# Output of a DFT surrogate for known or invented materials (not simulated directly)

We ran ML-r2SCAN with HSE06 band edges on Eu on the Sr site in MoN4SrZn2 (space group Pmn2_1) (remark: further charges may be stable) and found that its acceptor ionization energy (0/-) is 2.85 eV.

When non-crystalline Te-Se-Sb-Si (36 at.% Se, 12 at.% Sb and 11 at.% Si, balance Te) is calculated with ML-r2SCAN+rVV10 (remark: a learned potential made the glass), the mass density ρm is 4.88 g/cm3.